Estimated by a model fitted to DFT

When P6_3/mcm pentatitanium trisilicide (0001)/P6/mmm YGa2(11-20) is calculated with ML-r2SCAN+rVV10, the W_sep is 3 J m⁻².

When P4/mmm PdHg(101)/R-3m KPrO2(0001) is calculated with ML-r2SCAN+rVV10 (remark: this method failed a lab check: work of separation), the W_sep is 0.5 J m⁻².